Estimated by a model fitted to DFT

ML-HSE06 gives As substituting for O with Zr occupying one Al site as its nearest neighbour in α-Al2O3 a binding energy, neutral complex from neutral partners of 3.63 eV.